{"formula": "tetragonal MgGa2SiN4", "sg": "I-42m, tetragonal", "case": "C on the N site", "xc": "ML-r2SCAN with HSE06 band edges", "remark": "further charges may be stable", "E(0/-) - E_VBM [eV]": 2.07}
{"formula": "BiRuTe", "sg": "P21/c", "case": "Te vacancy", "xc": "ML-HSE06", "remark": "further charges may be stable", "E(0/-) - E_VBM [eV]": 0.53}
{"formula": "Y2Ge2O7", "sg": "Fd-3m", "case": "F on Y's site", "xc": "ML-r2SCAN with HSE06 band edges", "remark": "further charges may be stable", "E(0/-) - E_VBM [eV]": 2.09}
{"formula": "orthorhombic CdBeS2", "sg": "Pna2_1, orthorhombic", "case": "Li on the Be site", "xc": "ML-r2SCAN with HSE06 band edges", "remark": "further charges may be stable", "E(0/-) - E_VBM [eV]": 0.57}